# Estimates from a network trained on simulations for materials that may not exist (not calculations)

1. P0.65Hf0.22Zr0.13O2.33 glass: ML-r²SCAN with HSE06's shift (remark: a learned potential made the glass; this method failed a lab check) estimated Tauc-plot optical bandgap 6.01 eV
2. VCr3MnSn (P3m1): ML-r²SCAN formation energy from the elements 0.03 eV atom⁻¹
3. ScTa2Ga6 (P6/mmm), (21-32) face: ML-r²SCAN work function Φ 4.31 eV
4. CsRuAlH6 (P312): ML-r²SCAN effective mass of holes 7.8 m₀
5. Sr5CoP3N9 (P2/c): ML-r²SCANh static dielectric constant ε0 14.0
6. Cd4MnPtO6 (C2): ML-r²SCAN+U estimated band-gap energy 0.22 eV
7. interface between Sb (0001) and lithiophosphate-structured Li3PO4 (010): ML-r²SCAN+rVV10 with HSE06 band edges φBn 5.03 eV
8. ordered Ba1.5Sr0.5MnSb2 (P-1): ML-r²SCAN+rVV10 bulk modulus K 35.5 GPa
9. SrV2TeO9 (P21): ML-r²SCAN estimated band-gap energy 2.81 eV
10. Sc4NSe (C2/c): ML-r²SCAN plasma frequency 1.96 eV
11. VMoPd (P4/nmm): ML-r²SCAN plasma frequency 4.15 eV
12. HfRuPdAu (Pmmm): ML-r²SCAN plasma frequency 4.03 eV